Surrogate-model predictions

I4/mmm La2BiO2(101) on Cmcm CaAg(111) / ML-estimated r2SCAN+rVV10 / work of separation: 1.56 J/m²
Pm-3m PaIr3(100) on P6222 NbSi2(0001) / ML-estimated r2SCAN+rVV10 / work of separation: 5.09 J/m²
Al2O3(100) [C2/m]/AgI(100) [F-43m] stack / ML-estimated r2SCAN+rVV10 / work of separation: 0.25 J/m²
FePd(001) [P4/mmm]/PtGeSe(100) [Pca21] stack / ML-estimated r2SCAN+rVV10 (remark: this method failed a lab check: work of separation) / work of separation: 2.99 J/m²
Ir(100) [Fm-3m]/CoGe2(111) [Cmce] stack / ML-estimated r2SCAN+rVV10 / work of separation: 4.51 J/m²
YGa2(0001) [P6/mmm]/Nb3Sn(100) [Pm-3n] stack / ML-estimated r2SCAN+rVV10 / work of separation: 2.87 J/m²
TaSi2(10-11) [P6422]/La2O2Se(0001) [P-3m1] stack / ML-estimated r2SCAN+rVV10 (remark: this method failed a lab check: work of separation) / work of separation: 1.29 J/m²
SrGa4(101) [I4/mmm]/ZrSi2(021) [Cmcm] stack / ML-estimated r2SCAN+rVV10 / work of separation: 1.77 J/m²
Pbcn Mo2C(101) on Fm-3m Rh(111) / ML-estimated r2SCAN+rVV10 / work of separation: 4.58 J/m²
NiSb(10-11) [P63/mmc]/CsPbBr3(110) [Pm-3m] stack / ML-estimated r2SCAN+rVV10 (remark: this method failed a lab check: work of separation) / work of separation: 0.68 J/m²
Ni2Si(001) [Pnma]/Tc(10-11) [P63/mmc] stack / ML-estimated r2SCAN+rVV10 / work of separation: 5 J/m²
TiB2(0001) [P6/mmm]/ThSiO4(110) [I41/amd] stack / ML-estimated r2SCAN+rVV10 (remark: this method failed a lab check: work of separation) / work of separation: 2.36 J/m²